Estimates for ideal, clean interfaces

NdCd(110) with a Zr3Te(100) overlayer; surrogate r2SCAN+rVV10; separation work 2.27 J/m²
I-42m Cu2HgSiTe4(001) on Fm-3m CaSe(100); surrogate r2SCAN+rVV10; separation work 0.62 J/m²
I4/mcm Zr2Ni(101) on C2/c Lu2SiO5(20-1); surrogate r2SCAN+rVV10 (remark: this method failed a lab check: work of separation); separation work 1.79 J/m²
Pm-3m YAg(100) on Pnma SrNbO3(101); surrogate r2SCAN+rVV10; separation work 2.25 J/m²
R-3m RbHoSe2(0001) on R-3m KErS2(0001); surrogate r2SCAN+rVV10; separation work 1.27 J/m²
Pbcn W2C(101) on P63mc CuI(10-10); surrogate r2SCAN+rVV10 (remark: this method failed a lab check: work of separation); separation work 1.77 J/m²
Na(100) with a TaB2(10-12) overlayer; surrogate r2SCAN+rVV10; separation work 1.43 J/m²
Cu3Au(100) with a TaC(100) overlayer; surrogate r2SCAN+rVV10; separation work 2.67 J/m²
SrZn2P2(10-11) with a cubic SrZrO3(100) overlayer; surrogate r2SCAN+rVV10; separation work 1.22 J/m²
4H SiC(0001)A with a PrMg2(111) overlayer; surrogate r2SCAN+rVV10 (remark: this method failed a lab check: work of separation); separation work 4.18 J/m²
Fd-3m ZrW2(100) on Pnma Sb2S3(100); surrogate r2SCAN+rVV10 (remark: this method failed a lab check: work of separation); separation work 3.53 J/m²
Si2CN4(100) with a B13C2(0001) overlayer; surrogate r2SCAN+rVV10 (remark: this method failed a lab check: work of separation); separation work 2.64 J/m²